Estimated by a model fitted to DFT

At the ML-HSE06 level, a nearest-neighbor pair of a hydrogen interstitial and scandium substituting for silicon in 4H-SiC shows a binding energy (positive if they attract) (Sc_Si(-1) + H_i(+1) → Sc_Si–H_i(0)) of 1.69 eV.